Machine-learning estimates, not calculations

* Rh(111)/MgF2(110) (rutile structure): estimated r2SCAN+rVV10 (remark: this method failed a lab check: a work of adhesion's change between two substrates) work of separation 0.6 J/m²
* film of rhombohedral PtTe(0001) on orthorhombic Ti2Se(100): estimated r2SCAN+rVV10 work of separation 1.55 J/m²
* Fm-3m Au(111) on Pnma YFeO3(110): estimated r2SCAN+rVV10 (remark: this method failed a lab check: work of separation) work of separation 0.92 J/m²
* film of cubic ScRh3(110) on trigonal La2O3(0001): estimated r2SCAN+rVV10 (remark: this method failed a lab check: work of separation) work of separation 1.5 J/m²
* film of tetragonal Pd4Se(001) on orthorhombic Pd3B(001): estimated r2SCAN+rVV10 work of separation 3.31 J/m²
* film of cubic ScB12(111) on orthorhombic Ag3Sn(100): estimated r2SCAN+rVV10 work of separation 2.13 J/m²
* P42/mnm MgF2(101) on P21 Te2O5(100): estimated r2SCAN+rVV10 work of separation 1.08 J/m²
* film of orthorhombic SnWO4(010) on tetragonal AgInSe2(101): estimated r2SCAN+rVV10 work of separation 0.41 J/m²
* film of orthorhombic Ni2Si(100) on cubic YAg(110): estimated r2SCAN+rVV10 work of separation 3.35 J/m²
* P21/m ZrTe3(001) on Fm-3m NaCl(100): estimated r2SCAN+rVV10 (remark: this method failed a lab check: work of separation) work of separation 0.22 J/m²
* film of tetragonal Hf2Ge(112) on hexagonal Hf2S(0001): estimated r2SCAN+rVV10 work of separation 3.56 J/m²
* film of tetragonal Mo2B(001) on tetragonal La2BiO2(101): estimated r2SCAN+rVV10 work of separation 2.27 J/m²
* film of cubic Rh(111) on cubic Mo3Si(111): estimated r2SCAN+rVV10 work of separation 5.21 J/m²
* film of orthorhombic ScAlN2(010) [wurtzite (10-10)] on tetragonal Ga2AsP(100) [zincblende (110)]: estimated r2SCAN+rVV10 work of separation 1.31 J/m²
* film of cubic NiSi2(110) on cubic ZrB12(110): estimated r2SCAN+rVV10 work of separation 3.2 J/m²
* film of cubic Nb3Au(100) on orthorhombic ScGe(111): estimated r2SCAN+rVV10 work of separation 3.07 J/m²
* film of cubic LaSn3(110) on cubic Ag2O(110): estimated r2SCAN+rVV10 (remark: this method failed a lab check: work of separation) work of separation 3.31 J/m²
* film of orthorhombic Pb2OClF(010) on cubic Si(100): estimated r2SCAN+rVV10 work of separation 0.74 J/m²
* film of cubic AlAs(100) on hexagonal LaSeF(10-10): estimated r2SCAN+rVV10 work of separation 1.16 J/m²
* film of cubic ScF3(100) on tetragonal AgLaOS(102): estimated r2SCAN+rVV10 work of separation 0.64 J/m²
* Pm-3m Ti3AlC(110) on Fm-3m Pd(111): estimated r2SCAN+rVV10 work of separation 5.38 J/m²
* Fm-3m Rh(111) on Fd-3m Ge(100): estimated r2SCAN+rVV10 (remark: this method failed a lab check: work of separation) work of separation 3.02 J/m²
* film of tetragonal IrO2(110) on cubic K2O(110): estimated r2SCAN+rVV10 (remark: this method failed a lab check: work of separation) work of separation 2.08 J/m²
* film of hexagonal AgCoO2(10-10) on rhombohedral SrCN2(01-12): estimated r2SCAN+rVV10 work of separation 0.9 J/m²
* film of hexagonal Hf(10-11) on tetragonal OsAl2(110): estimated r2SCAN+rVV10 (remark: this method failed a lab check: work of separation) work of separation 4.11 J/m²
* film of tetragonal NbAs(001) on hexagonal Na3P(0001): estimated r2SCAN+rVV10 (remark: this method failed a lab check: work of separation) work of separation 1.25 J/m²
* TiN(001)/ZnF2(110) (rutile structure): estimated r2SCAN+rVV10 (remark: this method failed a lab check: a work of adhesion's change between two substrates) work of separation 1.05 J/m²
* film of orthorhombic Ni2Ge(101) on monoclinic ZrMo2O8(001): estimated r2SCAN+rVV10 (remark: this method failed a lab check: work of separation) work of separation 0.73 J/m²
* film of trigonal MgBr2(0001) on orthorhombic AlInN2(010) [wurtzite (10-10)]: estimated r2SCAN+rVV10 work of separation 0.34 J/m²
* film of cubic BeTe(110) on rhombohedral AlF3(10-14): estimated r2SCAN+rVV10 work of separation 0.79 J/m²
* film of hexagonal Zn(0001) on orthorhombic PbO(100): estimated r2SCAN+rVV10 (remark: this method failed a lab check: work of separation) work of separation 0.41 J/m²
* film of cubic Lu2Sn2O7(110) on cubic K2S(110): estimated r2SCAN+rVV10 work of separation 0.95 J/m²